Task: estimate the ML-DFT-r2SCAN result for PtAl2 in contact with diamond(111).
Answer: interfacial energy 3.43 J m-2